Calculated results with some random noise added

Calculations on Fe atom at an interstitial site with charge +3 in HfO2 (space group P21/c) (monoclinic, unpaired electrons: 3) with approximate r2SCAN (remark: If the spin changes on the way, to 5 unpaired electrons, the barrier in r2SCAN could be as low as 3.09 eV; If the spin changes on the way, to 5 unpaired electrons, the barrier in HSE06 could be as low as 2.86 eV) yield a kinetic barrier to long-range diffusion (in all three dimensions) of 3.44 eV.

Calculations on the interstitial Ga atom in charge state +1 in zinc-blende ZnSe with approximate HSE06 yield a migration energy (in all three dimensions) of 0.78 eV.

Calculations on Ar(i)(0) in ZnS (zinc-blende) with approximate HSE06 (remark: The lowest form's or the saddle's largest moves, in the smaller cell and then in HSE06, add up to over 0.8 Å, so HSE06's value is less sure) yield an energy barrier for diffusion (excluding formation) (in all three dimensions) of 0.07 eV.

With approximate r2SCAN, we obtain for interstitial Hf atoms carrying total charge +4 in YOF (rhombohedral) (remark: r2SCAN's barrier changed by +0.34 eV from the smaller supercell to the larger, so it may not be converged in the cell's size; In r2SCAN the search met a form with two or more host atoms on other elements' sites, 3.1 eV under the path's top; The lowest form's or the saddle's largest moves, in the smaller cell and then in HSE06, add up to over 0.8 Å, so HSE06's value is less sure) a long-range migration barrier (within the (0 0 1) plane) of 3.56 eV.

Calculations on interstitial Na in charge state +1 in α-quartz SiO2 with approximate r2SCAN yield a migration enthalpy (along [0 0 1]) of 0.28 eV.

With approximate r2SCAN, we obtain for Mg substituting B and migrating via a B vacancy in the -4 charge state in BAs (space group F-43m) (zinc-blende) (remark: The guest and the vacancy have formal charges of one sign, so they may repel, and be kept together only by the definition; The r2SCAN search in 216 sites also met a path whose top is at only about 3.3 eV; The program warned of excitonic_instability at the lowest form or on the highest hop, so an electronic state may not be the lowest; At the highest saddle the closed shell isn't the lowest electronic state; In r2SCAN a state with 2 unpaired electrons is lower at the lowest form or the saddle, and no path was calculated in it) a migration barrier (in all three dimensions) of 4.05 eV.

With approximate r2SCAN, we obtain for the +3 state of mobile interstitial Cr in GeO2 (α-quartz, unpaired electrons: 3) a long-range migration barrier (along [0 0 1]) of 0.71 eV.

With approximate r2SCAN, we obtain for vacancy-mediated C_Ge (V_Ge partner) carrying total charge 0 in Ge (space group Fd-3m) (diamond-cubic) (remark: The final single points moved r2SCAN's barrier by -0.16 eV, so it depends on the k-points, or on which electronic state a run finds; At the lowest form or the saddle a carrier is only weakly bound, and spreads over much of the supercell) a diffusion barrier (in all three dimensions) of 2.47 eV.